Output of a DFT surrogate for materials that may not exist

ML-r2SCAN meta-GGA run on Hf9Mn9Ir2 in C2/m finished: elastic constant C13 = 64 GPa
ML-r2SCAN+U run on Sn2Ni3MnN6O18 in P-1 finished: elastic constant C13 = 56 GPa